RbTl2CuS2 in Pnnm | ML-r²SCAN | band gap Eg neglecting spin-orbit coupling (r2SCAN) 0.55 eV
orthorhombic Fr₁₂Rb₃TlTe₈O₃₂ in #36 | ML-r²SCAN | band gap Eg neglecting spin-orbit coupling (r2SCAN) 2.42 eV